Machine-learning estimates, not calculations

We ran surrogate r2SCAN on Li(C) diffusing via V(C) in TaC (Fm-3m) (rock-salt) and found that its migration enthalpy is 3.58 eV.
When N(i) in charge state +1 in SiC (P63mc) (4H) is calculated with ML-r2SCAN, the kinetic barrier to long-range diffusion is 2.36 eV.
When Pd_i in charge state +1 in Ga2O3 (C2/m) (β-phase) is calculated with ML-r2SCAN, the rate-limiting migration barrier is 0.26 eV.
When Sb migration by the vacancy mechanism in CdTe (F-43m) (zinc-blende, on Cd's site, paired with a vacancy of Cd, charge -2) is calculated with ML-r2SCAN, the activation energy for migration is 1.26 eV.
When I_i [-1] in wurtzite BeO is calculated with surrogate r2SCAN, the migration barrier is 2.07 eV.
We ran ML-predicted r2SCAN on vacancy-mediated Ta diffusion in CoSi2 (Fm-3m) (fluorite-type, on Si's site, paired with a vacancy of Si) and found that its rate-limiting migration barrier is 2.11 eV.
When Bi migration by the vacancy mechanism in Mo (Im-3m) (bcc, on Mo's site, paired with a vacancy of Mo) is calculated with ML-predicted r2SCAN, the migration barrier is 1.79 eV.
We ran estimated r2SCAN on the Ni_Al–V_Al complex, q = -2 in wurtzite AlN and found that its activation energy for migration is 2.69 eV.
We ran ML-predicted r2SCAN on interstitial S diffusion in HfO2 (P21/c) (monoclinic, charge 0) and found that its energy barrier for diffusion (excluding formation) is 1.85 eV.
When the Fe_Sn–V_Sn complex, q = -3 in SnO2 (rutile) is calculated with estimated r2SCAN, the kinetic barrier to long-range diffusion is 2.63 eV.
When Ni substituting Ca and migrating via a Ca vacancy in charge state 0 in CaF2 (Fm-3m) (fluorite-type) is calculated with ML-r2SCAN, the migration barrier is 2.25 eV.
We ran ML-r2SCAN on As_int in charge state +5 in Sc2O3 (bixbyite) and found that its migration barrier is 2.14 eV.
When substitutional Bi on the C sublattice diffusing with a C vacancy [+1] in C (Fd-3m) (diamond-cubic) is calculated with ML-predicted r2SCAN, the migration barrier is 11.09 eV.
We ran ML-estimated HSE06 on interstitially diffusing Sc, q = +3 in WSe2 (bulk 2H) and found that its kinetic barrier to long-range diffusion is 1.33 eV.
When the 0 state of interstitial Mo atoms in BAs (F-43m) (zinc-blende) is calculated with estimated r2SCAN, the migration barrier is 2.67 eV.
We ran estimated r2SCAN on Zn substituting Si and migrating via a Si vacancy in TiSi2 (C54) and found that its energy barrier for diffusion (excluding formation) is 1.07 eV.